Estimated by a model fitted to DFT

| Crystal | Method | Remark | Result |
|---|---|---|---|
| Cd(0001) on Al-ended Ti3AlC2(0001) (312 MAX structure) | ML-predicted r2SCAN+rVV10 | this method has passed no lab check, and failed one on pairs that react | interfacial cleavage energy 1.5 J/m^2 |
| film of TiRe (110) on MoB (001) | ML-predicted r2SCAN+rVV10 | - | work of separation (WoS) 5.88 J/m^2 |
| film of Cd (10$\bar{1}$0) on K$_2$O (111) | ML-predicted r2SCAN+rVV10 | this method failed a lab check: work of separation | work of separation (WoS) 0.48 J/m^2 |
| film of LaP (100) on MgF$_2$ (100) | ML-predicted r2SCAN+rVV10 | - | work of separation (WoS) 0.42 J/m^2 |